{"formula": "amorphous Ta59Ga27La10Al4 oxide", "xc": "ML-r2SCAN+rVV10", "remark": "a learned potential made the glass", "formation energy [eV/atom]": -2.89}